Calculated results with some random noise added

We ran approximate HSE06 on the Al_Si-Zr_Si pair in α-quartz SiO2 (remark: the host may rearrange around Al_Si–Zr_Si(+1)) and found that its energy of the +1/0 transition above the valence band top is 0.17 eV.
When the Ga_Mg-N_O complex in rock-salt MgO is calculated with approximate HSE06, the binding energy (positive if they attract) (between neutral defects) is 4.71 eV.
We ran approximate HSE06 on the O vacancy with substitutional La on the Al site as its nearest neighbour in corundum (Al2O3) and found that its binding energy (positive if they attract) (La_Al(0) + v_O(+2) → La_Al–v_O(+2)) is 2.61 eV.
We ran approximate HSE06 on a complex of Ge at a Ga site and an O_N substitution in wurtzite GaN and found that its Fermi-level-dependent binding energy at the conduction band's bottom is 0.25 eV.
We ran approximate HSE06 on migration of interstitial Ag in HfO2 [Pca21] (polar orthorhombic, charge 0, unpaired electrons: 1) and found that its migration barrier (along [0 0 1]) is 0.99 eV.
When N on O moving with a neighbouring V_O with charge -1 in ZrO2 [P21/c] (monoclinic) is calculated with approximate r2SCAN, the long-range migration barrier (along [0 1 0]) is 2.49 eV.
When interstitial As atoms [+3] in GeO2 [P42/mnm] (rutile) is calculated with approximate HSE06, the rate-limiting migration barrier (along [0 1 0]) is 2.07 eV.
When a complex of one F atom in place of a host O atom and Be substituting for Ga at nearest-neighbour separation in β-Ga2O3 [C2/m] is calculated with approximate HSE06, the thermodynamic charge transition level (+1/0) from the valence band is 0.26 eV.
We ran approximate r2SCAN on He_i in TiN (rock-salt) and found that its hopping barrier for long-range diffusion (in all three dimensions) is 0.85 eV.
When the N-on-B substitution in the first coordination shell of Al on the B sublattice in h-BN [P63/mmc] is calculated with approximate HSE06 (remark: some electrons of Al_B–N_B(-2) may be the host's own; the host may rearrange around Al_B–N_B(-2); some electrons of Al_B(-2) may be the host's own), the binding energy (positive if they attract) (Al_B(-2) + N_B(0) → Al_B–N_B(-2)) is 0.97 eV.
We ran approximate HSE06 on F substituting for C with P at a site normally held by C as its nearest neighbour in 4H-SiC and found that its neutral complex dissociation energy is 1.8 eV.
We ran approximate HSE06 on a single O vacancy paired with the Mg-on-Zn substitution at nearest-neighbour distance in crystalline InGaZnO4, with Ga and Zn ordered in rows and found that its energy lowering upon pairing, Mg_Zn(0) + v_O(+2) → Mg_Zn–v_O(+2) is 0.05 eV.
When the Al_Zn-N_Se pair in zinc-blende ZnSe [F-43m] is calculated with approximate HSE06, the pair binding energy for a Fermi level at mid-gap is 0.79 eV.
We ran approximate HSE06 on the Hf_Y-N_O pair in bixbyite Y2O3 and found that its association energy for Hf_Y(+1) + N_O(+2) → Hf_Y–N_O(+3) is -0.13 eV.
When the V_Si-H_i pair in orthorhombic Si2N2O is calculated with approximate HSE06 (remark: v_Si(-3) may not be converged; v_Si can rearrange into a lower defect), the complex binding energy for total charge -2 is 3.92 eV.
We ran approximate HSE06 on diffusing P interstitials carrying total charge +5 in Y3Al5O12 [Ia-3d] (garnet) and found that its rate-limiting migration barrier (in all three dimensions) is 3.23 eV.
We ran approximate HSE06 on P on Te's site next to a vacancy of Cd in zinc-blende CdTe (remark: the host may rearrange around P_Te–v_Cd(+1); P_Te–v_Cd can rearrange into a lower defect; the host may rearrange around P_Te(+1)) and found that its binding energy of the pair in charge state +1 is 1.16 eV.
When Bi in place of one Si atom beside an Al_Si substitution in silicon is calculated with approximate HSE06, the binding energy at E_F = mid-gap is 1 eV.
When the nearest-neighbour pair of substitutional Ti on the Si site and P on the Si sublattice in β-Si3N4 is calculated with approximate HSE06, the association energy for P_Si(+1) + Ti_Si(-1) → P_Si–Ti_Si(0) is 1.32 eV.
We ran approximate HSE06 on the Sb_Sn-H_i pair in cassiterite (SnO2) and found that its binding energy associated with Sb_Sn(+1) + H_i(+1) → Sb_Sn–H_i(+2) is -0.3 eV.